Surrogate-model predictions

{"compound": "Cmcm CrB(111) on P63mc CdBr2(0001) [4H polytype]", "method": "ML-predicted r2SCAN+rVV10", "remark": "this method failed a lab check: work of separation", "W_sep [J m-2]": 0.31}
{"compound": "OsSi (110) on BaS3 (001)", "method": "ML-predicted r2SCAN+rVV10", "W_sep [J m-2]": 1.7}
{"compound": "Im-3m Cs(110) on Fd-3m LiGa(111)", "method": "ML-predicted r2SCAN+rVV10", "W_sep [J m-2]": 0.37}
{"compound": "WB (001) on CaHI (001)", "method": "ML-predicted r2SCAN+rVV10", "remark": "this method failed a lab check: work of separation", "W_sep [J m-2]": 0.25}
{"compound": "TiAl (101)/VB (101) (CrB structure) stack", "method": "ML-predicted r2SCAN+rVV10", "remark": "this method has passed no lab check, and failed one on pairs that react", "W_sep [J m-2]": 4}
{"compound": "Pm-3m TaIr3(100) on I4/mmm NbPd3(001)", "method": "ML-predicted r2SCAN+rVV10", "W_sep [J m-2]": 6.99}
{"compound": "NiAl (110)/ZrSiO4 (100) (zircon structure) stack", "method": "ML-predicted r2SCAN+rVV10", "remark": "this method failed a lab check: a work of adhesion's change between two substrates", "W_sep [J m-2]": 0.9}
{"compound": "Al3Sc (111)/TiSi (110) (FeB structure) stack", "method": "ML-predicted r2SCAN+rVV10", "remark": "this method has passed no lab check, and failed one on pairs that react", "W_sep [J m-2]": 2.29}
{"compound": "PtCoO2 (0001) on ErAs (100)", "method": "ML-predicted r2SCAN+rVV10", "W_sep [J m-2]": 3.88}
{"compound": "Nb3Pt (111) on As (0001)", "method": "ML-predicted r2SCAN+rVV10", "W_sep [J m-2]": 3.25}
{"compound": "Im-3m Na(110) on I4/mcm Co2B(101)", "method": "ML-predicted r2SCAN+rVV10", "W_sep [J m-2]": 1.61}
{"compound": "Fm-3m Al(100) on Immm RbO(013)", "method": "ML-predicted r2SCAN+rVV10", "remark": "this method failed a lab check: work of separation", "W_sep [J m-2]": 0.33}
{"compound": "CaHCl (001) on ZnAl2Se4 (100)", "method": "ML-predicted r2SCAN+rVV10", "W_sep [J m-2]": 0.21}
{"compound": "InTe (100) on Mo2B (001)", "method": "ML-predicted r2SCAN+rVV10", "W_sep [J m-2]": 2.45}
{"compound": "Zr5Te4 (100) on AlInN2 (100) [wurtzite (11-20)]", "method": "ML-predicted r2SCAN+rVV10", "remark": "this method failed a lab check: work of separation", "W_sep [J m-2]": 0.69}
{"compound": "LuRh2 (110) on Ta2GaC (0001)", "method": "ML-predicted r2SCAN+rVV10", "W_sep [J m-2]": 5.02}